Estimates for ideal, clean interfaces

crystal; method; remark; result
P-3m1 Ta2C(0001) on Pm-3n V3Si(110); surrogate r²SCAN+rVV10; -; ideal work of separation (W_sep) 5.01 J/m2
Re(0001)/B-terminated NbB₂(0001) (aluminium diboride structure); surrogate r²SCAN+rVV10; this method has passed no lab check, and failed one on pairs that react; separation work 5.03 J/m2
cubic LaMg(110)/orthorhombic Pt₂Ge₃(100) interface; surrogate r²SCAN+rVV10; -; ideal work of separation (W_sep) 3.03 J/m2
orthorhombic BaPd(010)/tetragonal TiH₂(101) interface; surrogate r²SCAN+rVV10; -; ideal work of separation (W_sep) 0.91 J/m2
fcc Cu(110)/orthorhombic PtF₄(110) interface; surrogate r²SCAN+rVV10; this method failed a lab check: work of separation; ideal work of separation (W_sep) 2.45 J/m2
Fm-3m HgPo(100) on Fm-3m MnO(100); surrogate r²SCAN+rVV10; this method failed a lab check: work of separation; ideal work of separation (W_sep) 0.88 J/m2
cubic ScSe(100)/perovskite GdGaO₃(001) interface; surrogate r²SCAN+rVV10; this method failed a lab check: work of separation; ideal work of separation (W_sep) 1.63 J/m2
fcc Rh(100)/hexagonal MnAs(101̄0) interface; surrogate r²SCAN+rVV10; -; ideal work of separation (W_sep) 3.32 J/m2
δ-Ni₂Si(101)/orthorhombic Ag₂O₃(110) interface; surrogate r²SCAN+rVV10; this method failed a lab check: work of separation; ideal work of separation (W_sep) 5.08 J/m2
cubic CoGa(110)/B2 TiRe(100) interface; surrogate r²SCAN+rVV10; -; ideal work of separation (W_sep) 4.38 J/m2
Li(110) on YVO4(100) (zircon structure); surrogate r²SCAN+rVV10; this method failed a lab check: a work of adhesion's change between two substrates; separation work 1.21 J/m2
fcc Pt(111)/fluorite-type HgF₂(100) interface; surrogate r²SCAN+rVV10; this method failed a lab check: work of separation; ideal work of separation (W_sep) 1.48 J/m2
rhombohedral LaAlO₃(112̄0)/perovskite NdRhO₃(100) interface; surrogate r²SCAN+rVV10; -; ideal work of separation (W_sep) 3.51 J/m2
monoclinic CuAl(112̄)/antiperovskite Na₃OCl(110) interface; surrogate r²SCAN+rVV10; this method failed a lab check: work of separation; ideal work of separation (W_sep) 1.14 J/m2
NiAl(110)/V₂O₅(001) (shcherbinaite structure); surrogate r²SCAN+rVV10; this method failed a lab check: a work of adhesion's change between two substrates; separation work 1.36 J/m2
Pnnm FeAs2(101) on F-43m ZnTe(100); surrogate r²SCAN+rVV10; -; ideal work of separation (W_sep) 1.04 J/m2
cubic TbHg(111)/rhombohedral Ti₂O₃(0001) interface; surrogate r²SCAN+rVV10; -; ideal work of separation (W_sep) 3.08 J/m2
hexagonal MoC(112̄0)/rhombohedral Ti₂O₃(0001) interface; surrogate r²SCAN+rVV10; -; ideal work of separation (W_sep) 2.92 J/m2
α-MoGe₂(001)/rhombohedral Tl₂O(0001) interface; surrogate r²SCAN+rVV10; this method failed a lab check: work of separation; ideal work of separation (W_sep) 1.13 J/m2
Ir(001) on PbO(001) (litharge structure); surrogate r²SCAN+rVV10; this method failed a lab check: a work of adhesion's change between two substrates; separation work 1.3 J/m2
rhombohedral InBO₃(101̄4)/cubic PbTe(111) interface; surrogate r²SCAN+rVV10; -; ideal work of separation (W_sep) 0.46 J/m2
orthorhombic PdSi(101)/tetragonal AgGaSe₂(101) interface; surrogate r²SCAN+rVV10; this method failed a lab check: work of separation; ideal work of separation (W_sep) 1.13 J/m2
P6/mmm HfB2(11-20) on Fd-3m LuRh2(111); surrogate r²SCAN+rVV10; -; ideal work of separation (W_sep) 4.56 J/m2
P42/mnm CoGa3(001) on Pm-3m Cu3Au(100); surrogate r²SCAN+rVV10; -; ideal work of separation (W_sep) 3.28 J/m2